ML-r2SCAN+rVV10 predicts that the Ag(001)/corundum-structured Ga2O3(11−20) interface (remark: this method failed a lab check) has an ideal work of separation of 0.9 J/m^2.
ML-r2SCAN+rVV10 predicts that the CuPd(110)/MgO(001) interface (remark: this method failed a lab check) has an ideal work of separation of 1.0 J/m^2.
ML-r2SCAN+rVV10 predicts that the Al(111)/NbSi2(11−21) interface (remark: this method failed a lab check) has an ideal work of separation of 2.5 J/m^2.
ML-r2SCAN+rVV10 gives the CuAu(101)/ThO2(110) interface (remark: this method failed a lab check) an ideal work of separation of 0.9 J/m^2.
ML-r2SCAN+rVV10 predicts that the Ti(0001)/W-terminated WC(0001) interface (remark: this method failed a lab check) has an ideal work of separation of 5.3 J/m^2.
ML-r2SCAN+rVV10 gives the Ru(0001)/YB6(111) interface (remark: this method failed a lab check) an ideal work of separation of 3.4 J/m^2.
ML-r2SCAN+rVV10 predicts that the Ca(111)/HfSi(210) interface (remark: this method failed a lab check) has an ideal work of separation of 1.8 J/m^2.
ML-r2SCAN+rVV10 gives Re(0001) on BaO-ended BaTiO3(001) (cubic perovskite structure) (remark: this method failed a lab check) an ideal work of separation of 0.7 J/m^2.
ML-r2SCAN+rVV10 gives the Ta(110)/MoB2(01−12) interface (remark: this method failed a lab check) an ideal work of separation of 4.8 J/m^2.
ML-r2SCAN+rVV10 gives the Pb(111)/BeO(11−20) interface (remark: this method failed a lab check) an ideal work of separation of 0.3 J/m^2.
ML-r2SCAN+rVV10 gives La(111) on TaN-ended Ta2N(11−21) (ε-Fe2N structure) (remark: this method failed a lab check) an ideal work of separation of 2.8 J/m^2.
ML-r2SCAN+rVV10 gives the Cu3Au(111)/LaScO3(100) interface (remark: this method failed a lab check) an ideal work of separation of 1.1 J/m^2.
ML-r2SCAN+rVV10 predicts that the Fe(110)/MoB(110) interface (remark: this method failed a lab check) has an ideal work of separation of 4.4 J/m^2.
ML-r2SCAN+rVV10 gives Pt3Sn(111) on CoSi(001) (FeSi structure) (remark: this method failed a lab check) an ideal work of separation of 3.2 J/m^2.
ML-r2SCAN+rVV10 predicts that the Cu3Au(111)/C54-structured TiSi2(010) interface (remark: this method failed a lab check) has an ideal work of separation of 2.8 J/m^2.
ML-r2SCAN+rVV10 gives the Au(001)/WB(112) interface (remark: this method failed a lab check) an ideal work of separation of 2.7 J/m^2.
ML-r2SCAN+rVV10 predicts that the Pd(111)/Sc-terminated ScB2(11−21) interface (remark: this method failed a lab check) has an ideal work of separation of 3.6 J/m^2.
ML-r2SCAN+rVV10 predicts that the CoAl(110)/corundum-structured Ga2O3(01−12) interface (remark: this method failed a lab check) has an ideal work of separation of 1.9 J/m^2.
ML-r2SCAN+rVV10 gives Mo(110) on ZrO2(111) (baddeleyite structure) (remark: this method failed a lab check) an ideal work of separation of 1.9 J/m^2.
ML-r2SCAN+rVV10 predicts that CuPd(110) on Ni2B(101) (CuAl2 structure) (remark: this method failed a lab check) has an ideal work of separation of 3.9 J/m^2.
ML-r2SCAN+rVV10 predicts that the AgMg(110)/Ga-terminated Ti2GaC(0001) interface (remark: this method failed a lab check) has an ideal work of separation of 2.1 J/m^2.
ML-r2SCAN+rVV10 gives the CuAu(101)/Mg2SiO4(100) interface (remark: this method failed a lab check) an ideal work of separation of 0.9 J/m^2.
ML-r2SCAN+rVV10 predicts that W(110) on WO3(−101) (monoclinic tungsten trioxide structure) (remark: this method failed a lab check) has an ideal work of separation of 1.6 J/m^2.
ML-r2SCAN+rVV10 predicts that Ni(111) on KCl(110) (rock salt structure) (remark: this method failed a lab check) has an ideal work of separation of 0.5 J/m^2.
ML-r2SCAN+rVV10 gives Pb(111) on ZrC(110) (rock salt structure) (remark: this method failed a lab check) an ideal work of separation of 2.3 J/m^2.
ML-r2SCAN+rVV10 gives the Pb(111)/La2SiO5(100) interface (remark: this method failed a lab check) an ideal work of separation of 0.6 J/m^2.
ML-r2SCAN+rVV10 gives Sb(0001) on Ti-ended Ti3AlC2(0001) (312 MAX structure) (remark: this method failed a lab check) an ideal work of separation of 2.1 J/m^2.
ML-r2SCAN+rVV10 gives Pb(111) on C(001) (diamond structure) (remark: this method failed a lab check) an ideal work of separation of 1.7 J/m^2.
ML-r2SCAN+rVV10 predicts that the NiAl(110)/HfGeO4(112) interface (remark: this method failed a lab check) has an ideal work of separation of 1.8 J/m^2.
ML-r2SCAN+rVV10 predicts that Ir(001) on NaCl(001) (rock salt structure) (remark: this method failed a lab check) has an ideal work of separation of 0.6 J/m^2.
ML-r2SCAN+rVV10 predicts that Nb(110) on LiGaO2(100) (β-NaFeO2 structure) (remark: this method failed a lab check) has an ideal work of separation of 2.7 J/m^2.
ML-r2SCAN+rVV10 predicts that Os(0001) on W2C(111) (ζ-Fe2N structure) (remark: this method failed a lab check) has an ideal work of separation of 4.3 J/m^2.